# Properties predicted by machine learning (not first-principles results)

When Zr3TaC4 (Pm-3m) is calculated with ML-DFT (r2SCAN), the average linear thermal expansion coefficient at 300 K is 5.9 ×10⁻⁶ K⁻¹.
We ran ML-r2SCAN, quasi-harmonic to first order on GdCrC₂ (Amm2, orthorhombic) and found that its mean linear thermal expansion coefficient at 300 K from r2SCAN is 6.9 ×10⁻⁶ K⁻¹.